Surrogate-model predictions

We ran ML-r2SCAN+rVV10 on cubic MgTe<sub>2</sub>(100) deposited on tetragonal KAlF<sub>4</sub>(001) and found that its work of separation is 0.17 J/m².
When Pm-3m HfRu(110) on P-4m2 HgCdTe2(112) [zincblende (110)] is calculated with ML-r2SCAN+rVV10 (remark: this method failed a lab check: work of separation), the work of separation is 2.08 J/m².
When tetragonal Ta<sub>2</sub>Si(211) deposited on cubic KCl(100) is calculated with ML-r2SCAN+rVV10 (remark: this method failed a lab check: work of separation), the work of separation is 0.5 J/m².
When Pm-3m ThRh3(100) on Fm-3m Al(100) is calculated with ML-r2SCAN+rVV10, the work of separation is 6.45 J/m².
When Pm-3m PdCu3(110) on Fd-3m Si(111) is calculated with ML-r2SCAN+rVV10 (remark: this method failed a lab check: work of separation), the work of separation is 3.18 J/m².
When cubic Ge(110) deposited on cubic ScPtSb(110) is calculated with ML-r2SCAN+rVV10, the work of separation is 1.77 J/m².
When Fm-3m Co(111) on Cmcm CrB(111) is calculated with ML-r2SCAN+rVV10, the work of separation is 4.47 J/m².
We ran ML-r2SCAN+rVV10 on trirutile MgSb<sub>2</sub>O<sub>6</sub>(100) deposited on tetragonal PbClF(001) and found that its work of separation is 0.32 J/m².
We ran ML-r2SCAN+rVV10 on cubic Co<sub>2</sub>MnSi(110) deposited on cubic AlAs(110) (remark: this method failed a lab check: work of separation) and found that its work of separation is 2.3 J/m².
When cubic LaAlO<sub>3</sub>(110) deposited on orthorhombic Sc<sub>2</sub>Se<sub>3</sub>(001) is calculated with ML-r2SCAN+rVV10, the work of separation is 1.42 J/m².
We ran ML-r2SCAN+rVV10 on TaN(11-20) (P-6m2) deposited on trigonal NiTe<sub>2</sub>(0001) and found that its work of separation is 1.83 J/m².
When Immm Na2PtO2(001) on Pnma MoO3(100) is calculated with ML-r2SCAN+rVV10, the work of separation is 0.89 J/m².
We ran ML-r2SCAN+rVV10 on P4/nmm ZrS(001) on Pnnm OsP2(010) (remark: this method failed a lab check: work of separation) and found that its work of separation is 1.29 J/m².
We ran ML-r2SCAN+rVV10 on FeB-type TiB(101) deposited on cubic KCl(100) (remark: this method failed a lab check: work of separation) and found that its work of separation is 0.6 J/m².
We ran ML-r2SCAN+rVV10 on P-31m SrSb2O6(11-20) on P6322 BaAl2O4(0001) and found that its work of separation is 2.28 J/m².
We ran ML-r2SCAN+rVV10 on Fddd TiGe2(010) on Fm-3m Li2Se(111) (remark: this method failed a lab check: work of separation) and found that its work of separation is 0.41 J/m².
When orthorhombic Cs<sub>2</sub>S<sub>3</sub>(110) deposited on trigonal PtS<sub>2</sub>(0001) is calculated with ML-r2SCAN+rVV10, the work of separation is 0.25 J/m².
We ran ML-r2SCAN+rVV10 on orthorhombic FeAl<sub>6</sub>(100) deposited on tetragonal TaAs(001) and found that its work of separation is 3.93 J/m².
We ran ML-r2SCAN+rVV10 on cubic Fe(110) deposited on tetragonal Co<sub>2</sub>B(101) and found that its work of separation is 4.28 J/m².
We ran ML-r2SCAN+rVV10 on cubic SrMg(110) deposited on trigonal SiO<sub>2</sub>(01-11) (remark: this method failed a lab check: work of separation) and found that its work of separation is 2.49 J/m².
We ran ML-r2SCAN+rVV10 on I4/mcm Pt3Ge(101) on Pm-3m BaMoO3(100) and found that its work of separation is 1.75 J/m².
We ran ML-r2SCAN+rVV10 on orthorhombic ScAlN<sub>2</sub>(110) [wurtzite (10-10)] deposited on zinc-blende AgI(100) and found that its work of separation is 0.8 J/m².
We ran ML-r2SCAN+rVV10 on CuPd(110) on MoO2(100) (tugarinovite structure) (remark: this method has passed no lab check, and failed one on pairs that react) and found that its work of separation is 1.63 J/m².
We ran ML-r2SCAN+rVV10 on tetragonal Ta<sub>2</sub>Si(211) deposited on tetragonal TiAl(001) and found that its work of separation is 4.75 J/m².